Properties predicted by machine learning for known or invented materials (not calculations).

Formula	Space group	Method	Colour CIELAB (L*)
ZrMg2Ag	Cmcm	ML-r²SCAN	80.4
Ba3SrIn28	No. 143	ML-r²SCAN	89.9